Estimates for ideal, clean interfaces

* hexagonal Ru(0001)/tetragonal Pt<sub>2</sub>Si(101): ML-r2SCAN+rVV10 work of separation 3.52 J/m²
* Re(0001) on BaO-ended BaTiO3(001) (cubic perovskite structure): ML-r2SCAN+rVV10 (remark: this method failed a lab check: a work of adhesion's change between two substrates) work of separation 0.77 J/m²
* cotunnite-type BaH<sub>2</sub>(011)/tetragonal PdS(110): ML-r2SCAN+rVV10 work of separation 1.7 J/m²
* cubic GeTe(110)/B3 AlSb(100): ML-r2SCAN+rVV10 work of separation 0.73 J/m²
* orthorhombic Sr<sub>2</sub>Sn(001)/orthorhombic Bi<sub>2</sub>SiO<sub>5</sub>(110): ML-r2SCAN+rVV10 work of separation 1.92 J/m²
* CrB-type TaB(010)/tetragonal K<sub>2</sub>UO<sub>4</sub>(001): ML-r2SCAN+rVV10 (remark: this method failed a lab check: work of separation) work of separation 0.57 J/m²
* P63/mmc Ta3AlC2(0001) on F-43m BN(111)B: ML-r2SCAN+rVV10 (remark: this method failed a lab check: work of separation) work of separation 3.22 J/m²
* P63/mmc Mg(0001) on P6/mmm NbB2(0001): ML-r2SCAN+rVV10 work of separation 3.41 J/m²